A fitted model's guesses for real and hypothetical materials

Within ML-r²SCAN+rVV10, amorphous C93B7 at 2.444 g/cm³ (remark: a learned potential made the glass) is found to have a formation energy E_f of 0.57 eV/atom.
Within ML-r²SCAN with HSE06 band edges, a nitrogen-on-selenium substitution in Zr2BiTlSe6 [R-3, No. 148] (remark: further charges may be stable) is found to have a (−/0) defect level above the top of the valence band of 0.01 eV.
the a-SiO2/a-HfO2 interface with Dy–Lu oxide interlayer (cation ratio 75:25) was studied in ML-r²SCAN (remark: a learned potential made the glass; this method failed a lab check; the HfO2 is largely crystalline), where its change in threshold voltage equals -0.346 V.
Te-Ge-Si glass (31 at.% Ge and 24 at.% Si, balance Te) was studied in ML-r²SCAN+rVV10 (remark: a learned potential made the glass), where its formation energy E_f equals 0.09 eV/atom.
CaAs2 [Pna2_1, No. 33] was studied in ML-r²SCAN+rVV10, where its elastic shear modulus equals 17.2 GPa.
Sr2Ge2Bi [P4/mbm, No. 127] was studied in ML-r²SCAN, where its intrinsic resistivity at 300 K equals 62 μΩ cm.
Within ML-r²SCAN+rVV10, Nb (100) [Im-3m] deposited on Dy2O2Te (103) [I4/mmm] (remark: this method failed a lab check) is found to have a work of separation of 1.75 J/m2.
Within ML-r²SCAN, LuF3 [P63/m] (remark: without LO-TO splitting) is found to have a highest phonon wavenumber at q = 0 (without LO–TO splitting) of 472 1/cm.